Properties predicted by machine learning (not simulated directly):

Q: What does ML-r2SCAN give for Ag9Ca4Te9S2 (#139)?
A: The bulk modulus B is 46.6 GPa.

Q: What does ML-r²SCAN+rVV10 with HSE06 band edges give for niobium nitride (10-10) [P-6m2] on a SrZnF4(001) [I41/a] substrate (remark: this method failed a lab check)?
A: The Schottky barrier to the conduction band is 2.82 eV.

Q: What does ML-r²SCAN+rVV10 give for a gold(001) coating on sodium chloride (001) (remark: this method failed a lab check)?
A: The W_sep is 0.43 J m⁻².

Q: What does ML-r2SCAN give for Dy11S16 (P21212)?
A: The bulk modulus B is 84 GPa.

Task: estimate the ML-HSEsol result for Ni8MoY7As8 (#53).
Answer: estimated energy band gap 0.00 eV

Q: What does ML-r²SCAN+rVV10 with HSE06 band edges give for Ti5Se4(100) [I4/m] on a ScNiBi(110) [F-43m] substrate (remark: this method failed a lab check)?
A: The Schottky barrier to the conduction band is 0.33 eV.

Q: What does ML-HSE06+SOC give for the In0.375Ga0.625As0.8125Sb0.1875/In0.25Ga0.75As0.5Sb0.5 heterojunction (substrate: InP(001)) (remark: this method failed a lab check)?
A: The conduction band lineup (In0.25Ga0.75As0.5Sb0.5 measured from In0.375Ga0.625As0.8125Sb0.1875) is 0.28 eV.

Q: What does ML-r2SCAN give for a (001)-oriented surface of Ca3As2F (#71)?
A: The WF is 2.80 eV.

Q: What does an ML model of a learned potential give for a-Si–Sc–O–N (27.5 at.% Si, 9.7 at.% Sc, 49.7 at.% O and 13.2 at.% N)?
A: The mass density (ρ) is 2.75 g/cm^3.

Q: What does an ML model of the study of a defect (r²SCAN, against HSE06's band edges, with one trapped carrier's self-interaction removed) give for Ga replacing Ge (Ga_Ge) in BeGeN2 (#26) (remark: further charges may be stable)?
A: The E_f(defect) at E_F = (E_V + E_C)/2 for the most favorable chemical potentials is 0.27 eV.

Task: estimate the ML-r2SCAN result for V2CaZn2O8 (#14) (temperature: 300).
Answer: κ_L (avg., isotopically pure, 300 K, r2SCAN-BTE) 1.33 W m-1 K-1

Task: estimate the ML-r²SCAN+U and HSE06 result for Sc4NiO8 (#65).
Answer: low-frequency dielectric constant 16.3

Q: What does ML-r²SCAN+rVV10 with HSE06 band edges give for gold(111) [Fm-3m] on a SrGa4O7(110) [C2/c] substrate (remark: this method failed a lab check)?
A: The Schottky barrier to the conduction band is 1.86 eV.

Q: What does ML-r2SCAN give for TlK2CsO2 (#139)?
A: The hole effective mass is 2.35 mₑ.

Q: What does ML-r²SCAN with HSE06 band edges give for Se vacancy in ZnSiSe (Pmn21) (remark: further charges may be stable)?
A: The charge-state transition level (-/0) referenced to the VBM is 1.16 eV.

Task: estimate the ML-r²SCAN with HSE06 band edges result for Li replacing Sr (Li_Sr) in monoclinic WCaSr2O6 (remark: further charges may be stable).
Answer: charge-state transition level (-/0) referenced to the VBM 1.30 eV

Task: estimate the ML-r2SCAN result for ordered Ga0.75Al0.25N (#31) (temperature: 300).
Answer: κ_L (avg., isotopically pure, 300 K, r2SCAN-BTE) 139 W m-1 K-1

Task: estimate the ML-r2SCAN result for TiAgKO3 (#11).
Answer: electronic dielectric permittivity ε_el (r2SCAN meta-GGA) 4.36

Task: estimate the ML-r2SCAN result for InScErOF5 (#1).
Answer: electronic dielectric permittivity ε_el (r2SCAN meta-GGA) 3.20

Q: What does ML-r²SCAN+rVV10 give for GaTlBr4 (#161)?
A: The estimated energy band gap is 4.03 eV.

Q: What does ML-r2SCAN give for YNiRhGe2 (I-4m2)?
A: The estimated energy band gap is 0.00 eV.

Task: estimate the ML-r2SCAN result for OsYO4 (#30).
Answer: bulk modulus B 178 GPa

Q: What does ML-HSE06 give for a (001)-oriented surface of SnEuF4 (#2) (from the bulk band edges)?
A: The ionization potential is 4.33 eV.

Q: What does ML-r2SCAN give for Eu3RuO7 (P4/mbm)?
A: The G-modulus is 70 GPa.

Task: estimate the ML-r2SCAN result for a dilute Si solute in Co (Im-3m).
Answer: ΔH_sol (elemental solute reference) -1.18 eV

Q: What does ML-r2SCAN give for KAgO2 (Pmmm)?
A: The bulk modulus B is 56 GPa.

Q: What does ML-r2SCAN give for CaN6 (#166)?
A: The G-modulus is 16.1 GPa.

Q: What does ML-r²SCAN+rVV10 give for C17H15ClO (#2)?
A: The hole effective mass is 9.4 mₑ.

Task: estimate the ML-r²SCAN+U result for NiZn3Zr4O12 (#78).
Answer: G-modulus 67 GPa

Task: estimate the ML-r²SCAN+rVV10 result for Zn2Rb2Se2S (#12).
Answer: bulk modulus B 30.2 GPa

Q: What does ML-r²SCAN+U give for Mo5Zn3La12O32 (#162)?
A: The estimated energy band gap is 1.18 eV.

Task: estimate the ML-r2SCAN result for a (11-20)-oriented surface of Co3Fe2Ga (#164).
Answer: surface energy σ 2.44 J m⁻²